Calculated results with some random noise added

approximate hybrid DFT (HSE06) predicts that Ca on Al's site next to Zn on Al's site in alpha-Al2O3 (R-3c) has an Eb (isolated defects minus complex) for Ca(Al)× + Zn(Al)× -> (Ca(Al)-Zn(Al))× of 0.94 eV.

approximate hybrid DFT (HSE06) gives diffusion of the N(Si)-Va(Si) complex in 3C-silicon carbide (F-43m) (1- charge state, unpaired electrons: 2) a migration barrier for 3D percolation of 6.5 eV.